Y10ZnGeTe10 (C2/m) by ML-r²SCAN+rVV10 → Poisson ratio 0.25
CrRhF6 (#148) by ML-r²SCAN+U → Poisson ratio 0.17
Au5Cu4Zn9Mg2Nd2 (#25) by ML-r2SCAN meta-GGA → Poisson ratio 0.35
La6C5Se (#12) by ML-r2SCAN meta-GGA → Poisson ratio 0.29
Zn9Si11H6O34 (#4) by ML-r2SCAN meta-GGA → Poisson ratio 0.27
RuAsTe (#4) by ML-r2SCAN meta-GGA → Poisson ratio 0.22
SrPdTeO6 (P312) by ML-r2SCAN meta-GGA → Poisson ratio 0.30
Mn4Tm3Ge2S10 (#187) by ML-r2SCAN meta-GGA → Poisson ratio 0.30
KCu2Se2 (I4/mmm) by ML-r2SCAN meta-GGA → Poisson ratio 0.31
AgSc3N (#63) by ML-r²SCAN+rVV10 → Poisson ratio 0.30
Ni2BaP8 (#44) by ML-r2SCAN meta-GGA → Poisson ratio 0.24
Sc4AsSb2 (#63) by ML-r2SCAN meta-GGA → Poisson ratio 0.28
ordered LaPt2Zn1.5Mg0.5 (#47) by ML-r2SCAN meta-GGA → Poisson ratio 0.38
Ca2Rh3Sb3B4 (P2/m) by ML-r2SCAN meta-GGA → Poisson ratio 0.28
Pt4Cu2ZnLu (#111) by ML-r2SCAN meta-GGA → Poisson ratio 0.36
GaMoHf2 (#123) by ML-r2SCAN meta-GGA → Poisson ratio 0.30
Sr4TeS3 (P2/c) by ML-r²SCAN+rVV10 → Poisson ratio 0.23
Pb2H6CoO6 (#14) by ML-r²SCAN+U+rVV10 → Poisson ratio 0.30
Fe5Pt4Ge (P4/m) by ML-r2SCAN meta-GGA → Poisson ratio 0.34
Bi2Ca2O7 (#62) by ML-r2SCAN meta-GGA → Poisson ratio 0.27
Ag2V2Ta2O11 (#149) by ML-r2SCAN meta-GGA → Poisson ratio 0.38
CsMnAuO3F3 (P21) by ML-r²SCAN+U → Poisson ratio 0.31
Pd4Zr2GaAs4 (#6) by ML-r2SCAN meta-GGA → Poisson ratio 0.34
AlPt2Ba (#59) by ML-r²SCAN+rVV10 → Poisson ratio 0.34